A machine-learned model estimated all of the following values to approximate the stated functional; they are not calculations or measurements. Some random noise has been added.

Property: work of separation (relaxed, with the impurity staying on whichever surface gives the lower energy); system: the Pb(111)/Nb-terminated NbB2(0001) (aluminium diboride structure) stack with fluorine at 5.3 atoms per nm² between the layers (remark: this method has passed no lab check, and failed one on pairs that react); ML-predicted r2SCAN+rVV10 value: about 1.5 J/m².
The ML-predicted hybrid DFT (HSE06) data give the binding energy of the added interstitial for the vacancy-centred GaV cluster in Ge after capturing the fluorine interstitial (remark: all defects neutral) as about 2.08 eV.
Evaluating the film-substrate work of separation (including relaxation, with the impurity remaining on the surface where it is more stable) for the Ru(0001)/ZrO2(-111) (baddeleyite structure) junction incorporating 6.8 atoms of chlorine per square nanometre (remark: not checked against measurements) with ML-predicted DFT (r2SCAN) gives 0.17 J/m².
The ML-predicted r2SCAN+rVV10 prediction for the relaxed separation work (lower of the values for leaving the impurity on the film or on the substrate) of Cu(111) deposited over 7.7 boron atoms per square nanometre on Ta-terminated TaN(0001) (tungsten carbide structure) (remark: this method has passed no lab check, and failed one on pairs that react) is 3.9 J/m².
In the case of Si containing an interstitial oxygen atom attached to a cluster of four Bi substituted next to a vacancy, the trap binding energy (last interstitial only, all species neutral, positive if trapped) from ML-predicted hybrid DFT (HSE06) is 0.72 eV.
Q: What is the ML-predicted DFT (r2SCAN) segregation energy per atom (most stable interface position minus a position inside the semiconductor) for a single hydrogen interstitial at the junction of amorphous B0.9Hf0.1O1.55 and Si(001) (remark: an idealized interface; a learned potential made the glass)? A: -0.4 eV.
Modelling the Al vacancy adjacent to Zr substituting for Al (V_{Al}–Zr_{Al}) in zinc-blende aluminum arsenide (F-43m) with ML-predicted hybrid DFT (HSE06), one finds that the binding energy for neutral defects (positive = bound) is about 1.7 eV.
Applied to Ti on Ge(001) with the C_Ge substitutional defect at the interface (remark: an idealized interface), ML-predicted DFT (r2SCAN) gives the energy of segregation (dopant at the optimal interface site minus dopant in the semiconductor) as -2.98 eV.
If ML-predicted DFT (r2SCAN) is used for Na on Si(001) with the tellurium-on-Si substitution at the interface (remark: an idealized interface), the resulting interfacial dopant segregation energy is -3.1 eV.
Modelling Pt on Ge's site next to interstitial Zn in zinc-blende SiGe (F-43m, an ordered alloy) with ML-predicted hybrid DFT (HSE06), one finds that the binding energy E_b (positive means attraction) for neutral pair from neutral constituents is about 1.76 eV.
In the case of a substitutional tellurium atom located at the Ge(111)/Gd3Si5 boundary (remark: an idealized interface), the interfacial segregation energy from ML-predicted DFT (r2SCAN) is about -2.2 eV.
The ML-predicted hybrid DFT (HSE06) complex binding energy (positive means attraction) for neutral pair from neutral constituents for the hafnium–lithium complex (Hf_Ge–Li_Ge) in α-Ge is about 2.22 eV.
What does ML-predicted DFT (r2SCAN) give for the best-site segregation energy (interface minus semiconductor interior) of one hafnium atom in an interstitial position sitting between the Ti2Pd3 (relaxed from COD 1522188) film and the Si(001) surface (remark: an idealized interface)? -2.74 eV.
